Rough figures, taken from calculations and perturbed at random.

Modelling a carbon dopant on an oxygen site next to a calcium dopant on a hafnium site in monoclinic HfO2 (P21/c) with approximate hybrid DFT (HSE06), one finds that the binding energy E_b for (C_{O}-Ca_{Hf})^{-} formed from C_{O}^{+} + Ca_{Hf}^{2-} (isolated defects minus complex) is 1.14 eV.
For the binding energy E_b for E_F at midgap (isolated defects minus complex) of P on C's site next to vanadium (V, which isn't a vacancy) on Si's site in 4H-SiC (P63mc), approximate hybrid DFT (HSE06) yields 0.59 eV.
Q: What is the approximate hybrid DFT (HSE06) binding energy E_b for E_F at the CBM (isolated defects minus complex) for a sulfur dopant on an oxygen site next to a tungsten dopant on a hafnium site in monoclinic HfO2 (P21/c) (remark: some electrons of S_O–W_Hf(-4) may be the host's own; some electrons of W_Hf(-3) may be the host's own; a level of S_O–W_Hf may be missing)? A: about 1.67 eV.
The approximate DFT (r2SCAN) number for the binding energy E_b for (Mg_{Hf}-Ta_{Hf})^{7-} formed from Mg_{Hf}^{2-} + Ta_{Hf}^{5-} (isolated defects minus complex) of a magnesium dopant on a hafnium site next to a tantalum dopant on a hafnium site in ferroelectric orthorhombic HfO2 (remark: some electrons of Mg_Hf–Ta_Hf(-7) may be the host's own; Mg_Hf–Ta_Hf(-7) may not be converged; some electrons of Ta_Hf(-5) may be the host's own; Ta_Hf(-5) may not be converged) is about -1.36 eV.
Using approximate hybrid DFT (HSE06), we find that the binding energy E_b for E_F at midgap (isolated defects minus complex) for a sulfur dopant on an oxygen site next to a missing silicon atom in α-quartz SiO2 is about 6.58 eV.
Entry for As on Si's site next to C on Si's site in alpha-quartz SiO2 (P3221) (remark: the host may rearrange around As_Si–C_Si(-1)): approximate hybrid DFT (HSE06) binding energy E_b for (As_{Si}-C_{Si})^{-} formed from As_{Si}^{-} + C_{Si}^{0} (isolated defects minus complex) = 1.5 eV.
When Ga on Si's site next to O on C's site in 4H-SiC (P63mc) is treated with approximate hybrid DFT (HSE06), the binding energy E_b for (Ga_{Si}-O_{C})^{0} formed from Ga_{Si}^{-} + O_{C}^{+} (isolated defects minus complex) is 1.4 eV.
